This thesis concerns Pb2.14Sn0.86O4, which has an ML-estimated isotropic shear modulus of 21.9 GPa. This thesis concerns Gd3Te7SbGe, which has an ML-estimated band gap of 0.9 eV.